ML estimates for known or invented materials:

1. Cu2VF6 (Pm): ML-r2SCAN+U hole effective mass 9.2 m0
2. Sr2CaO3 (Fddd): ML-r2SCAN+rVV10 hole effective mass 1.63 m0
3. CdCu4SiSeO9 (P21/c): ML-DFT-r2SCAN hole effective mass 10.2 m0
4. Ag3Ni(CO3)(PO4) (P21/m): ML-r2SCAN+U hole effective mass 3.8 m0
5. Se10H22MnN4O16As4 (P-1): ML-r2SCAN+U+rVV10 hole effective mass 18.2 m0
6. NaHWO4 (C2/c): ML-r2SCAN+rVV10 hole effective mass 7.6 m0
7. NaAl2Cr3BiC2O16 (P4/nmm): ML-DFT-r2SCAN hole effective mass 6.9 m0
8. CsRb2CdBr5 (I4/mcm): ML-r2SCAN+rVV10 hole effective mass 3.4 m0